Machine-learning estimates, not calculations

[surrogate r2SCAN+rVV10] film of orthorhombic TiB(210) on orthorhombic Ba3P4(100) (remark: this method failed a lab check: work of separation): W_sep = 2.21 J m-2
[surrogate r2SCAN+rVV10] I-4 Zr3Te(110) on Fm-3m Pd(110): W_sep = 5.63 J m-2
[surrogate r2SCAN+rVV10] film of orthorhombic TiGe2(010) on hexagonal Na3As(10-10) (remark: this method failed a lab check: work of separation): W_sep = 0.88 J m-2
[surrogate r2SCAN+rVV10] P63/mmc Mg(10-10) on Pmn21 WTe2(001): W_sep = 0.57 J m-2
[surrogate r2SCAN+rVV10] Ag(001) on V-ended V3Si(111) (A15 structure) (remark: this method has passed no lab check, and failed one on pairs that react): W_sep = 2.66 J m-2
[surrogate r2SCAN+rVV10] P63/mmc Ti3SiC2(0001) on Pm-3m Sc3InN(100): W_sep = 2.77 J m-2
[surrogate r2SCAN+rVV10] Pnma Ni2Si(101) on R-3m Ge4As2Te7(0001) (remark: this method failed a lab check: work of separation): W_sep = 1.35 J m-2
[surrogate r2SCAN+rVV10] film of orthorhombic Mo2C(101) on hexagonal Tm(0001): W_sep = 4.06 J m-2
[surrogate r2SCAN+rVV10] Cmcm YGe(111) on F-43m BAs(110) (remark: this method failed a lab check: work of separation): W_sep = 2.06 J m-2
[surrogate r2SCAN+rVV10] film of cubic LaMg3(100) on tetragonal HfO2(100) (remark: this method failed a lab check: work of separation): W_sep = 1.68 J m-2
[surrogate r2SCAN+rVV10] film of cubic Ar(100) on tetragonal Cs2HgO2(110): W_sep = 0.1 J m-2
[surrogate r2SCAN+rVV10] film of cubic Cs(111) on cubic Au(110): W_sep = 1.3 J m-2
[surrogate r2SCAN+rVV10] film of cubic Al(111) on rhombohedral RbLuO2(0001) (remark: this method failed a lab check: work of separation): W_sep = 0.38 J m-2
[surrogate r2SCAN+rVV10] film of cubic Al(100) on monoclinic Nb2O5(100) (remark: this method failed a lab check: work of separation): W_sep = 1.15 J m-2
[surrogate r2SCAN+rVV10] Pnnm CrB4(001) on Pm-3m TbMg(111): W_sep = 3.33 J m-2
[surrogate r2SCAN+rVV10] film of orthorhombic Nb3B4(001) on orthorhombic RuB2(100): W_sep = 4.47 J m-2